Surrogate-model predictions for possibly hypothetical materials.

Calculations on LuMg2SbO6 (space group P2221) with ML-HSE yield a predicted energy band gap of 5.24 eV.

Calculations on AuGaS2 (space group Fdd2) with ML-r²SCAN yield a conduction-band effective mass of 0.42 m₀.

With ML-r²SCAN, we obtain for Be7GeN6 (space group R-3m) a high-frequency dielectric constant ε_∞ (r2SCAN) of 4.76.

With ML-r²SCAN, we obtain for Er7Sc7Sn3O25(10-1) (space group C2) a specific surface energy of 1.15 J/m2.